Compound & Functional & Remark & Unrelaxed work of separation [J/m²] \\
\hline
Ba3Tl on amorphous HfO2 & ML-r2SCAN & a learned potential made the glass & 2.33 \\
film of PtTa on a-ZrO2 & ML-r2SCAN & a learned potential made the glass & 3.28 \\
Sb3Pb on amorphous ZrO2 & ML-r2SCAN & a learned potential made the glass & 0.24 \\
TiBa on amorphous HfSiO4 & ML-r2SCAN & a learned potential made the glass & 2.49 \\
film of crystalline HfTiN2 on a-ZrO2, with 4.5 O/nm² at the interface & ML-r2SCAN & a learned potential made the glass & 5.26 \\
crystalline MoAlN2 on amorphous ZrO2 & ML-r2SCAN & a learned potential made the glass & 2.81 \\
Au3Cu on amorphous Al2O3 with 2 O/nm² between them & ML-r2SCAN & a learned potential made the glass & 1.68 \\
SbIr on amorphous ZrO2 & ML-r2SCAN & a learned potential made the glass & 0.15 \\